Machine-learning estimates, not calculations

| Formula | Symmetry | System | Theory | Remark | Result |
|---|---|---|---|---|---|
| baddeleyite-type hafnium dioxide | - | W_Hf-Ti_Hf associate | ML-estimated hybrid DFT (HSE06) | - | E_bind for Ti_Hf^{0} + W_Hf^{+} ⇌ (Ti_Hf-W_Hf)^{+} (energy released on pairing) 0.1 eV |
| low quartz (silicon dioxide) | - | Li_i-Fe_i associate | surrogate hybrid DFT (HSE06) | - | E_bind for Fe_i^{+} + Li_i^{+} ⇌ (Fe_i-Li_i)^{2+} (energy released on pairing) -1.11 eV |
| Si3N4 | P63/m | Zr migration by the interstitial mechanism, β-phase, charge 0 | ML-DFT (r2SCAN) | - | migration barrier 0.56 eV |
| theta-aluminium oxide | C2/m, no. 12 | I_O-Ge_Al associate | ML-estimated hybrid DFT (HSE06) | - | E_bind for Ge_Al^{+} + I_O^{+} ⇌ (Ge_Al-I_O)^{2+} (energy released on pairing) -0.43 eV |
| cubic yttrium(III) oxide | - | Y_i-C_O associate | surrogate hybrid DFT (HSE06) | - | E_bind for neutral defects (energy released on pairing) 4.93 eV |
| GaAs (gallium(III) arsenide) | - | Ni_i-Ta_Ga associate | ML-hybrid DFT (HSE06) | shallow levels aren't counted | ε(2+/+) − Ev 0.55 eV |
| wurtzite AlN | P63mc | Ag on Al's site next to interstitial K | estimated hybrid DFT (HSE06) | - | E_bind for neutral defects (energy released on pairing) 5.46 eV |
| wurtzite beryllia | P63mc, no. 186 | v_O-Cl_O associate | ML-predicted hybrid DFT (HSE06) | - | E_bind for Cl_O^{+} + v_O^{-} ⇌ (Cl_O-v_O)^{0} (energy released on pairing) 1.86 eV |